Estimates, from a fitted model

Each compound, then its ML-estimated band-gap energy [eV]
Ba₃Gd₂P₁.₆As₂.₄S₁₆ | 2.8
SmBP₂O₈ | 7.8
Sb₂Te₀.₆O₂.₄ | 1.6
Pr₆Sb₀.₉Ta₀.₁Br₁₀ | 0.76
Mg0.01Ba0.99NaP | 1.4
NaGdCdSe₃ | 2.5
Ca₃.₀₆Sm₀.₉₄Bi₃ | 0.23
SrLu₂Se₄ | 2.3